Machine-learning estimates, not calculations

Compound; Method; Remark; Result
trigonal MgBe₂N₂(0001) covered by rhombohedral Th₃N₄(0001); estimated r2SCAN+rVV10; -; interface separation energy 0.83 J m⁻²
Pm-3m Sc3InN(110) on Pm-3m Sr3SnO(110); estimated r2SCAN+rVV10; -; interface separation energy 1.28 J m⁻²
orthorhombic Na₂PtO₂(010) covered by tetragonal Si₃Ge(112) [diamond structure (110)]; estimated r2SCAN+rVV10; -; interface separation energy 1.21 J m⁻²
rhombohedral KLaS₂(101̄4) covered by orthorhombic LaOS(201); estimated r2SCAN+rVV10; -; interface separation energy 0.71 J m⁻²
tetragonal InGaAs₂(100) [zincblende (110)] covered by rhombohedral KSmS₂(101̄4); estimated r2SCAN+rVV10; -; interface separation energy 0.58 J m⁻²
In₂O₃(0001) (corundum structure) with a Nb(110) overlayer; estimated r2SCAN+rVV10; this method failed a lab check: a work of adhesion's change between two substrates; work of interfacial separation per unit area 3.47 J m⁻²
tetragonal Ta₃B₂(110) covered by monoclinic Ni₃Sn₄(201̄); estimated r2SCAN+rVV10; -; interface separation energy 3.56 J m⁻²
tetragonal Cs₂HgO₂(101) covered by orthorhombic ZrGe₂(021); estimated r2SCAN+rVV10; this method failed a lab check: work of separation; interface separation energy 0.43 J m⁻²